Estimates for ideal, clean interfaces

rock-salt InTe(110) grown on tetragonal LaCuOSe(100); surrogate r2SCAN+rVV10 (remark: this method failed a lab check: work of separation); work of separation 0.67 J/m^2
R-3m UO2F2(0001) on I41/amd LuVO4(100); surrogate r2SCAN+rVV10; work of separation 0.35 J/m^2
cubic ThN(111) grown on trigonal ZrTe$_2$(0001); surrogate r2SCAN+rVV10; work of separation 1.5 J/m^2
cubic V$_3$Sn(100) grown on tetragonal Sr$_4$As$_2$O(001); surrogate r2SCAN+rVV10 (remark: this method failed a lab check: work of separation); work of separation 1.92 J/m^2
trigonal Ti$_2$O(0001) grown on tetragonal Ag$_2$BaGeS$_4$(100); surrogate r2SCAN+rVV10 (remark: this method failed a lab check: work of separation); work of separation 2.87 J/m^2
fcc Rh(111) grown on orthorhombic Cu$_3$Sn(100); surrogate r2SCAN+rVV10; work of separation 4.1 J/m^2
trigonal Ti$_2$O(0001) grown on trigonal SrZn$_2$As$_2$(10-11); surrogate r2SCAN+rVV10 (remark: this method failed a lab check: work of separation); work of separation 1.88 J/m^2
Au(111) coating on cubic perovskite-structured KMgF$_3$(110); surrogate r2SCAN+rVV10 (remark: this method failed a lab check: a work of adhesion's change between two substrates); work of separation 0.42 J/m^2